# Estimates from a network trained on simulations for real and hypothetical materials (not calculations)

Q: What does ML-r2SCAN+rVV10 give for Hf3MnAs24Se40 (P-42m)?
A: The me* in the ab plane is 0.53 mₑ.

Task: estimate the ML-r2SCAN meta-GGA result for Ho6WO12 (R-3).
Answer: me* in the ab plane 7.9 mₑ

Q: What does ML-r2SCAN meta-GGA give for Cs3Ni2ZnF9 (P-3m1)?
A: The me* in the ab plane is 7.6 mₑ.

Q: What does ML-r2SCAN+rVV10 give for ZrHSeBr (R3m)?
A: The me* in the ab plane is 1.35 mₑ.

Q: What does ML-r2SCAN+U+rVV10 give for RbMnSbF6 (P312)?
A: The me* in the ab plane is 0.89 mₑ.

Q: What does ML-r2SCAN+U give for NiFe12O19 (P63/mmc)?
A: The me* in the ab plane is 2.82 mₑ.

Task: estimate the ML-r2SCAN meta-GGA result for Sr2CrO5 (I4mm).
Answer: me* in the ab plane 5.5 mₑ

Task: estimate the ML-r2SCAN+rVV10 result for ZnAl2SiAs4 (I-42m).
Answer: me* in the ab plane 0.33 mₑ